According to ML-r2SCAN, a film of ReV on a-HfO₂ (remark: a learned potential made the glass) has an unrelaxed Wad of 3.16 J/m2.

At the ML-r2SCAN level, a film of largely disordered Al₃Ti on a-HfO₂, with 4.5 O/nm² at the interface (remark: a learned potential made the glass) shows an unrelaxed Wad of 2.94 J/m2.

According to ML-r2SCAN, a film of crystalline Ti₃Mg on a-HfO₂, with 4.5 O/nm² at the interface (remark: a learned potential made the glass) has an unrelaxed Wad of 3.73 J/m2.

According to ML-r2SCAN, NbW on amorphous HfSiO4 (remark: a learned potential made the glass) has an unrelaxed Wad of 2.02 J/m2.

At the ML-r2SCAN level, a film of largely disordered Ni₃Hf on a-Al₂O₃, with 4.5 O/nm² at the interface (remark: a learned potential made the glass) shows an unrelaxed Wad of 3.30 J/m2.

At the ML-r2SCAN level, a film of AuTi on a-SiO₂ (remark: a learned potential made the glass) shows an unrelaxed Wad of 1.14 J/m2.

At the ML-r2SCAN level, a film of Au₃Lu on a-Al₂O₃, with 7 O/nm² at the interface (remark: a learned potential made the glass) shows an unrelaxed Wad of 3.62 J/m2.

According to ML-r2SCAN, Sc3Cd on amorphous Al2O3 (remark: a learned potential made the glass) has an unrelaxed Wad of 3.66 J/m2.

At the ML-r2SCAN level, a film of Pb₃Pd on a-Al₂O₃ (remark: a learned potential made the glass) shows an unrelaxed Wad of 0.21 J/m2.

At the ML-r2SCAN level, a film of largely disordered La₃Al on a-ZrO₂, with 2 O/nm² at the interface (remark: a learned potential made the glass) shows an unrelaxed Wad of 4.30 J/m2.

According to ML-r2SCAN, a film of Ta₃Ba on a-HfO₂, with 7 O/nm² at the interface (remark: a learned potential made the glass) has an unrelaxed Wad of 2.47 J/m2.

At the ML-r2SCAN level, a film of crystalline TaN on a-HfSiO₄ (remark: a learned potential made the glass) shows an unrelaxed Wad of 0.75 J/m2.

According to ML-r2SCAN, a film of crystalline Ta₃MoN₄ on a-Al₂O₃ (remark: a learned potential made the glass) has an unrelaxed Wad of 1.06 J/m2.

According to ML-r2SCAN, a film of Mn₃Ir on a-HfO₂ (remark: a learned potential made the glass) has an unrelaxed Wad of 2.59 J/m2.

According to ML-r2SCAN, TaRu on amorphous ZrO2 (remark: a learned potential made the glass) has an unrelaxed Wad of 3.26 J/m2.

According to ML-r2SCAN, a film of Ba₃Sr on a-Al₂O₃, with 4.5 O/nm² at the interface (remark: a learned potential made the glass) has an unrelaxed Wad of 2.46 J/m2.

According to ML-r2SCAN, a film of BeSn on a-HfO₂, with 4.5 O/nm² at the interface (remark: a learned potential made the glass) has an unrelaxed Wad of 3.40 J/m2.

At the ML-r2SCAN level, a film of HfY on a-HfSiO₄ (remark: a learned potential made the glass) shows an unrelaxed Wad of 2.91 J/m2.

According to ML-r2SCAN, Al3Pd on amorphous HfSiO4 (remark: a learned potential made the glass) has an unrelaxed Wad of 1.15 J/m2.

At the ML-r2SCAN level, a film of crystalline NbAlC₂ on a-Al₂O₃ (remark: a learned potential made the glass) shows an unrelaxed Wad of 2.40 J/m2.

At the ML-r2SCAN level, a film of crystalline VC on a-Al₂O₃ (remark: a learned potential made the glass) shows an unrelaxed Wad of 0.85 J/m2.

According to ML-r2SCAN, a film of MgPt on a-Al₂O₃ (remark: a learned potential made the glass) has an unrelaxed Wad of 1.90 J/m2.

At the ML-r2SCAN level, crystalline NbRu on amorphous HfSiO4 (remark: a learned potential made the glass) shows an unrelaxed Wad of 2.26 J/m2.

At the ML-r2SCAN level, YSr on amorphous Al2O3 (remark: a learned potential made the glass) shows an unrelaxed Wad of 2.93 J/m2.